# Neural-network predictions for real and hypothetical materials (not calculations)

When the (120) face of CdS4Zn3 in No. 31 is calculated with ML-DFT-r2SCAN, the E_surf is 0.45 J/m².
We ran ML-r2SCAN+rVV10 on monolayer Sb2Te3 on WSi2(110) and found that its work of adhesion W_adh for rigid separation is 1.38 J/m².